Estimates, from a fitted model

# ML-estimated volume per atom [Å³]; ML-estimated coefficient of thermal conductivity [W/(cm K)]; ML-estimated fusion temperature [kelvins]; ML-estimated Young's modulus E [GPa]; ML-estimated Debye temperature [K]
LiDy<sub>3</sub>H<sub>10</sub>: 9.54, 0.037, 1269, 119, 450
LiZn(SO<sub>4</sub>)F: 11.05, 0.019, 988, 80, 440
Na<sub>5</sub>V<sub>3</sub>Pd<sub>2</sub>O<sub>12</sub>: 13.22, 0.021, 1132, 64, 360
CdSiH24Cl6Se12N6: 15.18, 0.008, 471, 17.5, 200
K<sub>1.8</sub>Rb<sub>0.2</sub>NaAlF<sub>6</sub>: 13.77, 0.022, 1188, 66, 420
BaRu<sub>0.95</sub>Ir<sub>0.05</sub>O<sub>3</sub>: 13.66, 0.017, 1703, 125, 340
YbYW<sub>2</sub>S<sub>9</sub>: 23.3, 0.017, 1379, 52, 230
BaSc<sub>2</sub>(P<sub>2</sub>O<sub>7</sub>)<sub>2</sub>: 13.76, 0.029, 1578, 102, 490
Nb<sub>5</sub>GeSn<sub>2</sub>: 18.24, 0.11, 2134, 211, 350
LiCuP<sub>6</sub>H<sub>6</sub>BrO<sub>4</sub>: 14.37, 0.018, 580, 31.4, 290
Au<sub>5</sub>Cl<sub>3</sub>O<sub>12</sub>S<sub>3</sub>: 17.12, 0.021, 554, 27.3, 170
Y<sub>2</sub>Te<sub>3</sub>WO<sub>12</sub> (No. 62): 13.88, 0.014, 1338, 94, 320
TlSbH<sub>2</sub>F<sub>10</sub>: 13.44, 0.009, 383, 21.8, 190
Sr<sub>9</sub>Si<sub>38</sub>: 20.5, 0.14, 1227, 105, 430
K<sub>2</sub>FeC<sub>5</sub>N<sub>6</sub>O: 17.96, 0.021, 611, 25.5, 260
K<sub>6</sub>CrF<sub>12</sub> (No. 148): 17.01, 0.014, 722, 28.7, 270
Y<sub>3</sub>Te<sub>4</sub>: 31.0, 0.023, 1882, 68, 210
Al<sub>4</sub>Si<sub>0.87</sub>Sn<sub>0.13</sub>C<sub>4</sub>: 11.37, 0.12, 2005, 272, 790
SeH7C4CrI2F2 (P21/c): 15.35, 0.016, 502, 14.0, 180
PdC<sub>4</sub>S<sub>2</sub>I<sub>2</sub>: 24.3, 0.023, 670, 18.0, 150
KYbSb<sub>2</sub>Se<sub>7</sub>: 28.4, 0.0065, 921, 31.1, 160
CsMnSiIO5: 17.26, 0.014, 1209, 66, 280
Sr<sub>2</sub>EuNbCd<sub>2</sub>O<sub>8</sub>: 14.23, 0.020, 1852, 139, 380
Zr5HgGe4: 19.17, 0.11, 2114, 186, 350